# Properties predicted by machine learning for possibly hypothetical materials (not first-principles results)

Within ML-r²SCAN, Ca$_{2}$Pd(SbO$_{4}$)$_{2}$ (space group C2/m, monoclinic) is found to have a ⟨ħω_LO⟩ of 58 meV.
Ce$_{6}$RuPt$_{7}$C$_{20}$N$_{2}$ (space group R$\bar{3}$, rhombohedral) was studied in ML-r²SCAN, where its magnetization equals 0.05 T.